In3Os3YNa (P4/nmm) / ML-r²SCAN / maximum local magnetic moment: 0.23 μB
Sr12CoGe3Zr16O48 (P1) / ML-r²SCAN / maximum local magnetic moment: 2.5 μB
AlCuBi2S5 (Immm) / ML-r2SCAN+rVV10 / maximum local magnetic moment: 0.23 μB
Co4Mn2GeP (I41/amd) / ML-r²SCAN / maximum local magnetic moment: 3.3 μB
Ir6RhMn2 (C2/m) / ML-r²SCAN / maximum local magnetic moment: 3.5 μB
Mo3Ni2S8 (P2) / ML-HSE / maximum local magnetic moment: 1.3 μB
ZnMoO4 (Pnc2) / ML-r2SCAN+U / maximum local magnetic moment: 0.8 μB
AgIrTi4 (Cm) / ML-r²SCAN / maximum local magnetic moment: 0.5 μB
Cr4TlLa3S16 (P1) / ML-r2SCAN+U / maximum local magnetic moment: 2.5 μB
MnGe2I6 (P-31m) / ML-r2SCAN+rVV10 / maximum local magnetic moment: 5 μB
Co5Mn5Sb8 (P3m1) / ML-r²SCAN / maximum local magnetic moment: 4 μB
Al4CoBiAg2O12 (P-1) / ML-r²SCAN / maximum local magnetic moment: 1.1 μB